- C₁₆H₁₇NO₃S (P1̄), chlorine substituting for oxygen, in the growth that favours it most: ML-r²SCAN with HSE06 band edges (remark: further charges may be stable) formation energy ΔEf with the Fermi level at the center of the bandgap 1.5 eV
- amorphous SiO₂–HfO₂ dielectric stack incorporating a layer of Bi–Th–O with cation fractions of 75% Bi and 25% Th: ML-r²SCAN (remark: a learned potential made the glass; this method failed a lab check; the HfO2 is largely crystalline) change in threshold voltage -0.63 V
- Ca₂ZrO₄ (Pbam), aluminum substituting for zirconium: ML-r²SCAN with HSE06 band edges (remark: further charges may be stable) (0/−) acceptor level above the valence band 1.3 eV
- TaReB (Ima2): ML-r²SCAN incompressibility 331 GPa
- Pb₀.₅Ba₀.₅TiO₃/La₀.₅Bi₀.₅Al₀.₂₅Sc₀.₇₅O₃ interface, (001) orientation, at the in-plane lattice constant of K₀.₅Na₀.₅NbO₃: an ML model of a dielectric-dependent hybrid with spin–orbit coupling (remark: this method failed a lab check) conduction band offset (La₀.₅Bi₀.₅Al₀.₂₅Sc₀.₇₅O₃ relative to Ba₀.₅Pb₀.₅TiO₃) 1.2 eV
- amorphous Se42Ga38Zn20 oxide: ML-r²SCAN (remark: a learned potential made the glass) low-frequency dielectric constant 9
- Gd₂SiO₅ (Pnma): ML-r²SCAN average electron effective mass 3 m_0
- Sr₄TaIn₂GaAu₄ (P4/mmm), (101)-oriented surface: ML-r²SCAN E_surf 0.7 J m-2